SrRu₂Sb₂ [P4/nmm]
functional: ML-DFT-r2SCAN
reflectance at 650 nm: 54 %

La₂Co₃Bi₂RuO₁₂ [P-1]
functional: ML-r2SCAN+U
estimated hydrostatic deformation potential of the gap (dE_g/dlnV): 2.7 eV

BaLu₂O₄ [Pnma], at T = 300 K
functional: ML-DFT-r2SCAN
percentage contribution of four-phonon processes to the scattering of heat-carrying phonons: 4.4

YAgCaF₆ [P-31c]
functional: ML-DFT-r2SCAN
electron mass m* in the basal (ab) plane: 0.6 mₑ